Compound; Symmetry; System; Functional; Remark; Result
β-(AlxGa1−x)2O3 (x = 0.75)/β-(AlxIn1−x)2O3 (x = 0.75), pseudomorphic on β-AlGaO3(001); -; -; an ML model of a dielectric-dependent hybrid with spin–orbit coupling; this method failed a lab check; conduction band lineup (β-Al1.5In0.5O3 measured from β-Al1.5Ga0.5O3) -0.62 eV
tetragonal CsDyS4; P4/nbm, no. 125; tin interstitial, in the growth that favours it most; ML-r2SCAN+rVV10 with HSE06 band edges; further charges may be stable; formation energy ΔE_f with the Fermi level at the center of the bandgap 3.23 eV
film of crystalline BaNb on a-Al2O3, with 2 O/nm² at the interface; -; -; ML-r²SCAN; "a learned potential made the glass; this method failed a lab check"; Φ_m,eff 3.00 eV
amorphous silicon scandium magnesium oxide (Sc/(Si+Sc+Mg) = 0.38, Mg/(Si+Sc+Mg) = 0.2); -; -; an ML model of a learned potential; -; density ρ 3.00 g cm⁻³
AgYTe2 (001) [P-421m]/BN (0001) [P63/mmc]; -; -; ML-r2SCAN+rVV10; this method failed a lab check; interfacial work of separation 0.29 J/m²
tetragonal Mn3Nb2O8; I41/a, no. 88; -; ML-r2SCAN+U; -; formation energy -2.56 eV atom⁻¹
tetragonal Y3Cu2; P4/mbm, no. 127; -; ML-r2SCAN+rVV10; -; rigidity modulus 15.3 GPa
amorphous Hf46W27Ag18Al9 oxide; -; -; ML-r²SCAN; a learned potential made the glass; static relative permittivity 15.0
monoclinic Ti3Co3Te2Pd10; P2/m, no. 10; -; ML-r2SCAN, quasi-harmonic to first order; -; direction-averaged linear expansion coefficient α_L(300 K) computed with the r2SCAN functional 13.4 10⁻⁶/K
TiRh3/ZnO (10-10); -; -; ML-r²SCAN; -; interface energy 0.49 J/m²
amorphous Al74As26 oxide; -; -; ML-r2SCAN with HSE06's shift; "a learned potential made the glass; this method failed a lab check"; estimated E_g (Tauc) 4.78 eV
KxAg1−xNbO3 (x = 0.5)/AgNbO3, pseudomorphic on SrTiO3(001); -; -; an ML model of a dielectric-dependent hybrid with spin–orbit coupling; this method failed a lab check; conduction band lineup (AgNbO3 measured from K0.5Ag0.5NbO3) -0.04 eV